Estimates, from a fitted model

Table. ML-estimated highest Raman-active frequency [THz].
YSnI: 6.0
InAs0.46P0.54: 9.5
Sr4IrGa [F-43m]: 5.2
SnS3I3Cl: 14
Ba2CrFeAsO3: 17
CuSe2F: 9.8
La2Pd3Ge6: 7.3
CaP: 12
Be3As2: 18
Fe2.99Nd0.01O4: 19
Cd6Fe8Te15: 6.4
Mn3Na2O8Pb [Fd-3m]: 20
ZnGe0.9Si0.1P2: 13
BaLa2O6: 24
CsVN2: 28
CuVP2O7: 36
AlOF: 24
ScCu2SbO6 [R3]: 22
GeHBr: 59
Rb11O3 [P2_1/c]: 6.8
LiAuNb2: 12
CaSb2O4: 21
GdGa3N4O12 [R32]: 39
TiBi2O5: 25
CuK(SO4)2: 38
Pb0.9Sn0.1S: 3.5
Sr2CaCrO6: 24
LiBr0.34Cl0.66: 6.8
H8IrS2O12: 97
P10Cu7I: 14
SnSeO4 [P42/m]: 26
EuY2IO4: 19